Within ML-r2SCAN+rVV10, triclinic Rh₂(N₂H₆)Cl₈·2H₂O (P1̄) is found to have a hole mass of 6.6 m_e.